Rough figures, taken from calculations and perturbed at random.

Approximate HSE predicts the interstitial site energy in the bulk-like region of Ge, referenced to the main interfacial site for interstitial Br at the Ge/Si(001) interface (sheet concentration of 1.69×10¹⁴ atoms/cm²) to be 1.5 eV.
This section concerns the (V_F + Na_Ca) complex in cubic calcium fluoride, whose complex binding energy for Fermi level at the conduction band minimum (energy cost of separating the pair) in approximate HSE is -0.43 eV.
For the conduction band offset (film relative to the substrate) of a film of Y2SiO5 (11-1) (C2/c) on CaMgC2O6 (10-14) (R-3), approximate r2SCAN+rVV10 with HSE06 band edges yields about 0.0 eV.
Evaluating the complex binding energy for neutral defects (energy cost of separating the pair) for the (V_Si + Ge_Si) complex in diamond cubic silicon (Fd-3m, No. 227) with approximate HSE gives 0.18 eV.
At the approximate HSE level, the highest transition state energy for dopant hopping for vacancy-assisted diffusion of substitutional N on C sites in 4H-silicon carbide (P63mc, No. 186, q=+2, unpaired electrons: 1) is 4.27 eV.
The approximate r2SCAN (Ansatz, unrelaxed, spin orbit: False) number for the electron Schottky barrier shift ΔφBn of Si0.5Ge0.5 contacted by amorphous Ti0.50(Si,Ge)0.50 (sample 5) with In in place of Ge at site 3 of plane 2 (neighboring atoms: 2 Ge, 2 Si) is about 0.6 eV.
The short answer is that the approximate r2SCAN+rVV10 with HSE06 band edges valence band offset (film relative to the substrate) for a film of HfS2 (0001) (P-3m1) on BeO (11-20) (P63mc) is about 1.69 eV.
Approximate r²SCAN puts the upper-bound migration energy Em parallel to the (2 0 1) plane for vacancy-assisted diffusion of substitutional F on O sites in β-gallia (C2/m, No. 12, q=+1) at about 3.84 eV.
Based on approximate r²SCAN, the complex binding energy for (Sc_Hf-Zr_Hf) (q = -1) formed from Sc_Hf (q = -1) + Zr_Hf (q = 0) (energy cost of separating the pair) for the (Zr_Hf + Sc_Hf) complex in orthorhombic HfO2 (hafnium dioxide) (Pca21, No. 29) is estimated at about -0.19 eV.
Entry for Ni3Sn4 (20-1) (C2/m) on a MoTe2 (001) (P21/m) substrate: approximate r2SCAN+rVV10 work of separation (WoS) = about 0.8 J m⁻².
Based on approximate r2SCAN with HSE06 band edges, the EF − Ev at the interface for VPt3 on top of diamond (001) (remark: this method failed its lab check) is estimated at 1.47 eV.
Modelling In (001)/ML InSe with approximate r2SCAN+rVV10, one finds that the unrelaxed work of adhesion is 0.32 J m⁻².
Next is Mg on Si's site next to S on O's site in alpha-quartz SiO2 (P3221), where approximate HSE puts the double acceptor level (-1/-2) above Ev at about 4.15 eV.
With approximate r²SCAN, the energy change on moving the impurity from bulk silicon to the interface for gallium substituted for germanium or silicon at the interface of Ge grown on Si(111) (sheet concentration of 1.95×10¹⁴ atoms/cm²) is about -0.50 eV.
We consider a bilayer with InSe on top of PtSSe, for which the approximate r2SCAN+rVV10 with HSE06 band edges conduction band offset (top layer relative to the bottom layer) is 0.26 eV.
